Estimates from a network trained on simulations for materials that may not exist (not calculations)

[ML-r²SCAN] TiTaO4 [Pmn21, orthorhombic]: plasma frequency = 1.14 eV
[ML-r²SCAN] Al2In2Re4W [P63mc]: plasma frequency = 2.69 eV
[ML-r²SCAN] InBe5 [Cmmm, orthorhombic]: plasma frequency = 7.79 eV
[ML-r2SCAN+rVV10] ScSnSbS5 [P63mc, hexagonal]: plasma frequency = 1.05 eV
[ML-r²SCAN] Ti5MoRu4 [P4/mmm, tetragonal]: plasma frequency = 4.71 eV
[ML-r²SCAN] Sr6PtRh3 [P21/c, monoclinic]: plasma frequency = 1.82 eV
[ML-r²SCAN] KBa13Sr2As [Pbcm]: plasma frequency = 1.03 eV
[ML-r²SCAN] Hf16MgZn20Ga3 [C2, monoclinic]: plasma frequency = 2.24 eV
[ML-r2SCAN, from the Fermi surface] Nb4CP2 [P-62m, hexagonal]: average unscreened plasma frequency = 3.35 eV
[ML-r²SCAN] LaY2CuC [P4/mmm]: plasma frequency = 3.07 eV
[ML-r2SCAN+rVV10] BaTa2Se5 [I4/mcm]: plasma frequency = 1.91 eV
[ML-r²SCAN] SrPdBi2 [P2/m, monoclinic]: plasma frequency = 3.59 eV
[ML-r²SCAN] Mg2Fe5InB2 [Cmmm, orthorhombic]: plasma frequency = 2.59 eV
[ML-r²SCAN] Sc2Zn6Sn3 [P-62m, hexagonal]: plasma frequency = 2.54 eV
[ML-r²SCAN] HfNiIrIn [F-43m, cubic]: plasma frequency = 2.12 eV
[ML-r²SCAN] Ba2Sr3Au2 [C2/m, monoclinic]: plasma frequency = 2.19 eV
[ML-r²SCAN] ZrPtIn5 [P4/mmm]: plasma frequency = 4.93 eV
[ML-r²SCAN] TaNbIrPt [Pmmm, orthorhombic]: plasma frequency = 7.13 eV
[ML-r²SCAN] La2Cu4AlSi3 [P-4m2, tetragonal]: plasma frequency = 4.57 eV
[ML-r²SCAN] Ti5Fe4Ag [P4/mmm, tetragonal]: plasma frequency = 3.62 eV
[ML-r²SCAN] Zr4TaZn3 [P4/mmm]: plasma frequency = 3.23 eV
[ML-r²SCAN] La7Al2Cu3Bi6Pd4Pt [Cmcm, orthorhombic]: plasma frequency = 1.82 eV
[ML-r²SCAN] CoRuAuGa [I-4m2]: plasma frequency = 4.79 eV
[ML-r²SCAN] LaY2Zn4Ni2Sn2Ru3 [C2, monoclinic]: plasma frequency = 2.82 eV
[ML-r²SCAN] Sc4Fe2Hg2Pd5 [R-3, rhombohedral]: plasma frequency = 2.59 eV
[ML-r²SCAN] Sr2Cu3Pt4 [P-4m2, tetragonal]: plasma frequency = 3.38 eV
[ML-r²SCAN] Mg2Zn4Co5Ni7Au2 [P63/mmc, hexagonal]: plasma frequency = 4.16 eV
[ML-r²SCAN] Zn2V5 [C2/m]: plasma frequency = 2.28 eV
[ML-r²SCAN] Ba7Pu14V3Ni7S32 [C2/m, monoclinic]: plasma frequency = 0.40 eV
[ML-r²SCAN] MgTlGa4Ag [Imma]: plasma frequency = 5.98 eV
[ML-r²SCAN] TbMn4Fe8 [Fmm2, orthorhombic]: plasma frequency = 2.25 eV
[ML-r²SCAN] ordered Ca0.25Sr0.75Mg [P4/mmm, tetragonal]: plasma frequency = 4.52 eV